Machine-learning estimates, not calculations

With surrogate r²SCAN+rVV10, we obtain for P42/mnm MoO2(100) on I-42d CuBS2(101) (remark: this method failed a lab check: work of separation) a separation work of 0.8 J/m².
With surrogate r²SCAN+rVV10, we obtain for P63/mmc LiO(11-20) on F-43m BP(110) a separation work of 1.62 J/m².
With surrogate r²SCAN+rVV10, we obtain for CuAu-type NbIr(100) grown on orthorhombic SrHfO3(010) (remark: this method failed a lab check: work of separation) a separation work of 2.18 J/m².
With surrogate r²SCAN+rVV10, we obtain for MnP-structured NiGe(011) covered by Pt3Sn(111) (remark: this method has passed no lab check, and failed one on pairs that react) an ideal work of separation (W_sep) of 2.59 J/m².
With surrogate r²SCAN+rVV10, we obtain for tetragonal TiAl(101) grown on trigonal HfTe2(0001) a separation work of 0.88 J/m².
Calculations on N-terminated TaN(0001) (tungsten carbide type) covered by Be(0001) with surrogate r²SCAN+rVV10 (remark: this method has passed no lab check, and failed one on pairs that react) yield an ideal work of separation (W_sep) of 4.31 J/m².
With surrogate r²SCAN+rVV10, we obtain for NaCl-type InTe(110) grown on fluorite-type PtIn2(110) a separation work of 1.4 J/m².
Calculations on hexagonal Ti(10-10) grown on orthorhombic MoP2(010) with surrogate r²SCAN+rVV10 yield a separation work of 4.21 J/m².
With surrogate r²SCAN+rVV10, we obtain for ε-GaSe(0001) grown on cubic FeSi(100) a separation work of 0.83 J/m².
Calculations on trigonal GaAsO4(0001) grown on hexagonal WSe2(0001) with surrogate r²SCAN+rVV10 yield a separation work of 0.38 J/m².
Calculations on orthorhombic CaAg(010) grown on tetragonal MnGa(001) with surrogate r²SCAN+rVV10 yield a separation work of 1.96 J/m².
Calculations on face-centered cubic Au(110) grown on cubic CoSi2(111) with surrogate r²SCAN+rVV10 yield a separation work of 2.41 J/m².